{"compound": "non-crystalline (La₂O₃)₀.₅₅(Ta₂O₅)₀.₂₅(Nb₂O₅)₀.₂", "method": "ML-r2SCAN+rVV10", "remark": "a learned potential made the glass", "Young modulus [GPa]": 82}
{"compound": "VZr₂Zn", "space_group": "#47", "method": "ML-r2SCAN", "estimated band gap Eg [eV]": 0.00}
{"compound": "interface of SrHfO₃ with Sr₀.₅Pb₀.₅Sn₀.₅Ti₀.₅O₃ grown on SrZr₀.₅Hf₀.₅O₃(001)", "method": "an ML model of a dielectric-dependent hybrid+SOC", "remark": "this method failed a lab check", "conduction-band edge of Sr₀.₅Pb₀.₅Sn₀.₅Ti₀.₅O₃ above that of SrHfO₃ [eV]": -1.56}
{"compound": "trigonal TiTe₂(0001)/cubic MnSe(100) junction", "method": "ML-r2SCAN+rVV10", "remark": "this method failed a lab check", "W_sep [J/m2]": 0.42}
{"compound": "Li₄Zn₂SiGeS₈", "space_group": "#4", "system": "vacancy-mediated Li self-diffusion, ion charge: 1, path: the easiest", "method": "ML-HSE06 on a learned potential's paths", "migration barrier [eV]": 0.58}
{"compound": "ScRh3 on Ge(110)", "method": "ML-r2SCAN", "specific interfacial energy [J/m2]": -0.46}
{"compound": "Pd₂In₃", "space_group": "#164", "system": "(0001)-oriented surface", "method": "ML-r2SCAN+rVV10", "E_vac − EF [eV]": 4.33}
{"compound": "SrZr4O9", "space_group": "Pmmn", "method": "ML-r2SCAN", "high-frequency dielectric constant ε∞": 4.40}